Estimated by a model fitted to DFT

Within ML-predicted r²SCAN+rVV10, trirutile MgSb2O6(001)/tetragonal AgLaOS(001) is found to have an interfacial work of separation of 1.04 J/m2.
monoclinic Ni3Sn4(001)/tetragonal Cu2CdSiTe4(001) was studied in ML-predicted r²SCAN+rVV10 (remark: this method failed a lab check: work of separation), where its interfacial work of separation equals 0.93 J/m2.
RuAl(110) on a Sr-terminated SrMoO3(001) substrate was studied in ML-predicted r²SCAN+rVV10 (remark: this method has passed no lab check, and failed one on pairs that react), where its interfacial work of separation equals 1.21 J/m2.
orthorhombic MoP2(010)/hexagonal BN(0001) was studied in ML-predicted r²SCAN+rVV10 (remark: this method failed a lab check: work of separation), where its interfacial work of separation equals 0.34 J/m2.
Within ML-predicted r²SCAN+rVV10, Rh(001) on a N-terminated Ti3AlN(111) substrate (remark: this method has passed no lab check, and failed one on pairs that react) is found to have an interfacial work of separation of 4.65 J/m2.
Within ML-predicted r²SCAN+rVV10, rhombohedral MoB2(01-12)/tetragonal WSi2(110) is found to have an interfacial work of separation of 3.6 J/m2.
Ti(0001) on a Ta-terminated tungsten carbide-type TaN(10−11) substrate was studied in ML-predicted r²SCAN+rVV10 (remark: this method has passed no lab check, and failed one on pairs that react), where its interfacial work of separation equals 4.6 J/m2.
Within ML-predicted r²SCAN+rVV10, TiSi2(010) (Fddd)/L10 MnPt(101) is found to have an interfacial work of separation of 3.13 J/m2.
tetragonal Fe2B(001)/cubic BeSe(100) was studied in ML-predicted r²SCAN+rVV10 (remark: this method failed a lab check: work of separation), where its interfacial work of separation equals 1.89 J/m2.
Li(110) on an O-terminated PdCoO2(0001) substrate was studied in ML-predicted r²SCAN+rVV10 (remark: this method has passed no lab check, and failed one on pairs that react), where its interfacial work of separation equals 5.26 J/m2.
orthorhombic Co2Si(100)/tetragonal HfO2(001) was studied in ML-predicted r²SCAN+rVV10 (remark: this method failed a lab check: work of separation), where its interfacial work of separation equals 2.02 J/m2.
TaN(10-11) (P-62m)/A15 Nb3Au(110) was studied in ML-predicted r²SCAN+rVV10, where its interfacial work of separation equals 4.31 J/m2.
Within ML-predicted r²SCAN+rVV10, tetragonal ZrSiSe(001)/cubic AgBr(100) (remark: this method failed a lab check: work of separation) is found to have an interfacial work of separation of 0.39 J/m2.
cubic YIr2(111)/orthorhombic SiS2(100) was studied in ML-predicted r²SCAN+rVV10 (remark: this method failed a lab check: work of separation), where its interfacial work of separation equals 1.6 J/m2.
Within ML-predicted r²SCAN+rVV10, orthorhombic Cr3C2(101)/tetragonal CrO2(110) is found to have an interfacial work of separation of 3.36 J/m2.
Pnnm Bi2O2S(110) on I4/mmm Bi2O2Se(101) was studied in ML-predicted r²SCAN+rVV10, where its interfacial work of separation equals 1.26 J/m2.
L10 NbIr(100)/tetragonal Hf5Te4(110) was studied in ML-predicted r²SCAN+rVV10, where its interfacial work of separation equals 2.86 J/m2.
Within ML-predicted r²SCAN+rVV10, Im-3m K(110) on P2/c ZnWO4(110) (remark: this method failed a lab check: work of separation) is found to have an interfacial work of separation of 1.58 J/m2.
Within ML-predicted r²SCAN+rVV10, pyrochlore Bi2Ru2O7(110)/cubic Fe(110) is found to have an interfacial work of separation of 3.16 J/m2.
cubic LaNi2(100)/monoclinic MgV2O6(10-1) was studied in ML-predicted r²SCAN+rVV10 (remark: this method failed a lab check: work of separation), where its interfacial work of separation equals 2.76 J/m2.
Within ML-predicted r²SCAN+rVV10, PbFCl-type NdSF(001)/cubic PbSe(100) is found to have an interfacial work of separation of 0.4 J/m2.
Within ML-predicted r²SCAN+rVV10, cubic YZn(100)/cubic PbS(100) (remark: this method failed a lab check: work of separation) is found to have an interfacial work of separation of 2.68 J/m2.
Within ML-predicted r²SCAN+rVV10, cementite-type Cr3C(011)/FeB-type ZrGe(110) is found to have an interfacial work of separation of 3.89 J/m2.
P42/mnm MoO2(100) on Pm-3m ZrRh3(111) was studied in ML-predicted r²SCAN+rVV10, where its interfacial work of separation equals 2.84 J/m2.